Machine-learning estimates for known or invented materials (not simulated directly)

With ML-r2SCAN with hybrid band edges, after melting in r2SCAN, we obtain for the a-Hf₀.₇Ge₀.₃O₂/SiGe interface (remark: this method failed a lab check) a conduction band discontinuity (Hf₀.₇Ge₀.₃O₂ relative to SiGe) of 1.8 eV.

With ML-r2SCAN with hybrid band edges, we obtain for amorphous Nb0.6Hf0.4O2.3 on monolayer WS2 (remark: a learned potential made the glass; this method failed a lab check) a conduction band discontinuity (Nb₀.₆Hf₀.₄O₂.₃ relative to WS₂) of 0.4 eV.

Calculations on amorphous Mg1O0.61N0.26 on GaN with ML-r2SCAN with hybrid band edges (remark: a learned potential made the glass; this method failed a lab check) yield a conduction band discontinuity (Mg₁O₀.₆₁N₀.₂₆ relative to GaN) of 0.0 eV.

With ML-r2SCAN with hybrid band edges, we obtain for the a-Zr₀.₇Sr₀.₃O₁.₂₄N₀.₃₁/GaN interface (remark: a learned potential made the glass; this method failed a lab check) a conduction band discontinuity (Zr₀.₇Sr₀.₃O₁.₂₄N₀.₃₁ relative to GaN) of 1.4 eV.

With ML-r2SCAN with hybrid band edges, we obtain for the a-Y₀.₉B₀.₁O₁.₂₉N₀.₁₄/4H-SiC interface (remark: a learned potential made the glass; this method failed a lab check) a conduction band discontinuity (Y₀.₉B₀.₁O₁.₂₉N₀.₁₄ relative to 4H-SiC) of 0.1 eV.

With ML-r2SCAN with hybrid band edges, we obtain for the a-Ti₀.₉Lu₀.₁O₁.₉₅/Ge interface (remark: a learned potential made the glass; this method failed a lab check) a conduction band discontinuity (Ti₀.₉Lu₀.₁O₁.₉₅ relative to Ge) of 1.2 eV.

With ML-r2SCAN with hybrid band edges, we obtain for amorphous Nb2Zr2O9 on GaP (remark: a learned potential made the glass; this method failed a lab check) a conduction band discontinuity (Nb₂Zr₂O₉ relative to GaP) of 0.4 eV.

Calculations on the a-AlPO₄/1L MoTe₂ interface with ML-r2SCAN with hybrid band edges (remark: a learned potential made the glass; this method failed a lab check) yield a conduction band discontinuity (AlPO₄ relative to MoTe₂) of 2.1 eV.

With ML-r2SCAN with hybrid band edges, we obtain for amorphous Mg0.7Y0.3O1.15 on monolayer MoS2 (remark: a learned potential made the glass; this method failed a lab check) a conduction band discontinuity (Mg₀.₇Y₀.₃O₁.₁₅ relative to MoS₂) of 3.2 eV.

Calculations on the a-Hf₀.₇Be₀.₃O₁.₇/GaN interface with ML-r2SCAN with hybrid band edges (remark: a learned potential made the glass; this method failed a lab check) yield a conduction band discontinuity (Hf₀.₇Be₀.₃O₁.₇ relative to GaN) of 2.1 eV.

With ML-r2SCAN with hybrid band edges, we obtain for the a-Zr₀.₆Pr₀.₄O₁.₈/GaP interface (remark: a learned potential made the glass; this method failed a lab check; 4f levels left out) a conduction band discontinuity (Zr₀.₆Pr₀.₄O₁.₈ relative to GaP) of 1.2 eV.

With ML-r2SCAN with hybrid band edges, we obtain for the a-Al₀.₉Ba₀.₁O₁.₄₅/1L WS₂ interface (remark: a learned potential made the glass; this method failed a lab check) a conduction band discontinuity (Al₀.₉Ba₀.₁O₁.₄₅ relative to WS₂) of 2.3 eV.

Calculations on the a-Zr₀.₇Sr₀.₃O₁.₇/GaN interface with ML-r2SCAN with hybrid band edges (remark: a learned potential made the glass; this method failed a lab check) yield a conduction band discontinuity (Zr₀.₇Sr₀.₃O₁.₇ relative to GaN) of 1.7 eV.

Calculations on the a-La₀.₈P₀.₂O₁.₇/4H-SiC interface with ML-r2SCAN with hybrid band edges (remark: a learned potential made the glass; this method failed a lab check) yield a conduction band discontinuity (La₀.₈P₀.₂O₁.₇ relative to 4H-SiC) of 1.1 eV.

Calculations on the a-Ho₀.₆Ti₀.₄O₁.₇/GaN interface with ML-r2SCAN with hybrid band edges (remark: a learned potential made the glass; this method failed a lab check; 4f levels left out) yield a conduction band discontinuity (Ho₀.₆Ti₀.₄O₁.₇ relative to GaN) of 1.2 eV.

Calculations on the a-Ba₀.₈La₀.₂O₁.₁/4H-SiC interface with ML-r2SCAN with hybrid band edges (remark: a learned potential made the glass; this method failed a lab check) yield a conduction band discontinuity (Ba₀.₈La₀.₂O₁.₁ relative to 4H-SiC) of -0.5 eV.